These calculated values have been blurred a little, so none is exact.

With the approximate r²SCAN functional, the grain boundary segregation free energy for Se in Mo at 750 K works out to about -1.43 eV.
As for Ir dissolved in Ti at 550 K, the grain boundary segregation free energy with approximate r²SCAN comes out at -0.70 eV.
With the approximate r²SCAN functional, the grain boundary segregation free energy for Zn dissolved in Pd at 900 K works out to 0.00 eV.
The short answer is that the approximate r²SCAN grain boundary segregation free energy for F dissolved in Al at 800 K is -0.86 eV.
